* Co$_{2}$CO (I4$_{1}$/amd): ML-DFT-r2SCAN shear wave velocity 3.59 km/s